These calculated values have been blurred a little, so none is exact.

When interfacial N-site S in the Al0.25Ga0.75N/GaN(0001) heterostructure (2.85×10¹⁴ per cm²) is treated with approximate hybrid DFT (HSE06), the energy at the N site in bulk GaN relative to the main interface site is about 0.1 eV.
When Sn_Si at the a-Mo0.33Si0.67/Si contact (plane 3, site 2, 4 Si neighbours, sample 2) is treated with approximate HSE06 with spin–orbit coupling, the ΔE_seg (bulk reference) is about 0.3 eV.
With approximate r2SCAN+rVV10 with HSE06 band edges, the valence band offset (MgV2O6 relative to NdNbO4) for MgV2O6 (001) (C2/m)/NdNbO4 (110) (C2/c) (remark: 4f levels left out) is -0.8 eV.
The approximate DFT (r2SCAN) unrelaxed W_sep for the HfO2–Cu interface (remark: a learned potential made the glass) is about 1.0 J/m2.
Method: approximate r2SCAN+rVV10 with HSE06 band edges; property: valence band offset (P relative to InF3); structure: P (010) (Cmce)/InF3 (0001) (R-3c); value: 5.53 eV.
Note on the 2D heterostructure MoxW1−xS2 (x = 0.5)/GeSe (remark: this method failed a lab check: barrier for holes): valence band offset (GeSe relative to Mo0.5W0.5S2) with approximate r2SCAN+rVV10 with HSE06 band edges is 1.11 eV.
Here the E_bind for neutral defects (positive = bound) for Al on Ga's site next to Sn on Ga's site in wurtzite GaN (P63mc) is given by approximate hybrid DFT (HSE06) as about -0.4 eV.
For a defect pair of a substitutional germanium impurity at the zirconium site and a substitutional chlorine impurity at the oxygen site (Ge_{Zr}–Cl_{O}) in monoclinic ZrO2 (P21/c), the E_bind for neutral defects (positive = bound) expected from approximate hybrid DFT (HSE06) is 1.8 eV.
With approximate hybrid DFT (HSE06), the energy of the highest-lying transition state in which the impurity atom moves for migration of the Al_{Mg}–V_{Mg} pair in cubic MgO (Fm-3m, rock-salt, -1 charge state) is about 2.78 eV.
With approximate DFT (r2SCAN), the E_m in the (0 0 1) plane (upper bound) for Ca migration by the interstitial mechanism in Al2O3 (C2/m, θ-phase, charge +2) is 2.65 eV.
